Surrogate-model predictions

| Crystal | Space group | System | Theory | Remark | Result |
|---|---|---|---|---|---|
| WSe2 | P63/mmc | Hf migration by the interstitial mechanism, bulk 2H, charge 0 | ML-predicted hybrid DFT (HSE06) | - | migration barrier 1.73 eV |
| β-Ga2O3 | No. 12 | chlorine–carbon complex (Cl_{i}–C_{O}) | estimated hybrid DFT (HSE06) | shallow levels aren't counted | (5+/3+) thermodynamic transition level above the valence band edge 1.4 eV |
| GaN | - | complex of an interstitial vanadium atom and a hafnium atom occupying a gallium lattice site | ML-estimated hybrid DFT (HSE06) | - | E_bind (> 0 is attractive) for Hf_{Ga}[1+] + vanadium_{i}[0] + e⁻ -> (Hf_{Ga}-vanadium_{i})[0] 0.59 eV |
| ZrSiO4 | I41/amd | Ga on Zr's site next to N on O's site | ML-predicted hybrid DFT (HSE06) | - | E_bind (> 0 is attractive) for Ga_{Zr}[1-] + N_{O}[5+] -> (Ga_{Zr}-N_{O})[4+] 3.24 eV |
| 3C-SiC | - | interstitial indium diffusion, q=+1 | ML-estimated hybrid DFT (HSE06) | - | migration barrier 2.28 eV |
| bixbyite In2O3 | No. 206 | tin–chlorine complex (Sn_{In}–Cl_{O}) | ML-hybrid DFT (HSE06) | - | E_bind (> 0 is attractive) for EF at the CBM -0.67 eV |
| C | Fd-3m | H on C's site next to Li on C's site | ML-estimated hybrid DFT (HSE06) | - | E_bind (> 0 is attractive) for H_{C}[1-] + Li_{C}[1-] -> (H_{C}-Li_{C})[2-] 3.19 eV |
| wurtzite ZnO | P63mc | S on O's site next to interstitial C | ML-hybrid DFT (HSE06) | shallow levels aren't counted | (2+/1+) thermodynamic transition level above the valence band edge 1.24 eV |
| HfZrO4 | No. 7 | tungsten–iron complex (W_{Hf}–Fe_{Zr}), an ordered alloy | surrogate hybrid DFT (HSE06) | - | E_bind (> 0 is attractive) for Fe_{Zr}[1-] + W_{Hf}[1+] -> (Fe_{Zr}-W_{Hf})[0] 0.66 eV |
| Ge | - | nickel–phosphorus complex (Ni_{i}–P_{Ge}) | ML-estimated hybrid DFT (HSE06) | - | E_bind (> 0 is attractive) for EF at midgap 0.02 eV |
| alpha-Al2O3 | - | copper–germanium complex (Cu_{i}–Ge_{Al}) | ML-predicted hybrid DFT (HSE06) | - | E_bind (> 0 is attractive) for Ge_{Al}[1-] + Cu_{i}[1+] -> (Ge_{Al}-Cu_{i})[0] 1.21 eV |
| ferroelectric orthorhombic HfO2 | - | cadmium–carbon complex (Cd_{Hf}–C_{O}) | ML-hybrid DFT (HSE06) | - | E_bind (> 0 is attractive) for C_{O}[0] + Cd_{Hf}[2-] -> (C_{O}-Cd_{Hf})[2-] 0.62 eV |